Q: What does ML-r²SCAN with HSE06's shift give for a-Ge43S13Se44 (remark: a learned potential made the glass; this method failed a lab check)?
A: The predicted Tauc gap is 1.22 eV.

Q: What does ML-r²SCAN with HSE06's shift give for a-Nb41S28Te18Se13 (remark: a learned potential made the glass; this method failed a lab check)?
A: The predicted Tauc gap is 1.84 eV.

Q: What does ML-r²SCAN with HSE06's shift give for amorphous Ta78Nb12Al10 oxide (remark: a learned potential made the glass; this method failed a lab check)?
A: The predicted Tauc gap is 4.54 eV.

Q: What does ML-r²SCAN with HSE06's shift give for a-W0.63Y0.37O2.096N0.233 (remark: a learned potential made the glass; this method failed a lab check)?
A: The predicted Tauc gap is 3.92 eV.

Q: What does ML-r²SCAN with HSE06's shift give for amorphous As34Se61Ag5 (remark: a learned potential made the glass; this method failed a lab check)?
A: The predicted Tauc gap is 1.32 eV.

Q: What does ML-r²SCAN with HSE06's shift give for amorphous 64SiO2–12.4La2O3–15.7CaO–7.9SrO (mol%) (remark: a learned potential made the glass; this method failed a lab check)?
A: The predicted Tauc gap is 6.45 eV.

Task: estimate the ML-r²SCAN with HSE06's shift result for amorphous Ge21Te62S17 (remark: a learned potential made the glass; this method failed a lab check).
Answer: predicted Tauc gap 0.71 eV

Q: What does ML-r²SCAN with HSE06's shift give for amorphous 40GeO2–31HfO2–29BaO (mol%) (remark: a learned potential made the glass; this method failed a lab check)?
A: The predicted Tauc gap is 5.13 eV.